At the ML-r2SCAN level, CoKO₂ (space group Pnma) shows a shear modulus of 22 GPa.

At the ML-r2SCAN level, InSe₄Ti₂ (space group Fd3̄m) shows a shear modulus of 20 GPa.

At the ML-r2SCAN level, Al₅Co₁₄MnSc₃Sn (space group R3m) shows a shear modulus of 71 GPa.

According to ML-r2SCAN+rVV10, Ag₂Se₄SiSr (space group I222) has a shear modulus of 17 GPa.

According to ML-r2SCAN, Cu₂Ga₉Mg₆Pd₄ (space group P6̄m2) has a shear modulus of 40 GPa.

According to ML-r2SCAN, Au₃NiSi₂Y₃ (space group P6̄2m) has a shear modulus of 50 GPa.

According to ML-r2SCAN, LuIr2Si2 (space group I4/mmm) has a shear modulus of 113 GPa.

At the ML-r2SCAN+rVV10 level, MgV₂O₆·2H₂O (space group C2/m) shows a shear modulus of 29 GPa.

According to ML-r2SCAN, ErFe₉Lu₂ (space group R3̄m) has a shear modulus of 60 GPa.

According to ML-r2SCAN+rVV10, BiHfPd₂ (space group P2) has a shear modulus of 31 GPa.

According to ML-r2SCAN, In₈Mg₃NiO₁₆ (space group P4̄m2) has a shear modulus of 63 GPa.

At the ML-r2SCAN level, Al₂As₂O₉Rb₂ (space group P1̄) shows a shear modulus of 20 GPa.

According to ML-r2SCAN+rVV10, Sc₂Se₅Sn₂ (space group P3̄m1) has a shear modulus of 23 GPa.

According to ML-r2SCAN, Y2NiSn2 (space group I4/mmm) has a shear modulus of 37 GPa.

According to ML-r2SCAN, Ir₅LaMoPSc (space group Pnma) has a shear modulus of 95 GPa.

At the ML-r2SCAN level, Mn₂Zn₃ (space group R3̄m) shows a shear modulus of 44 GPa.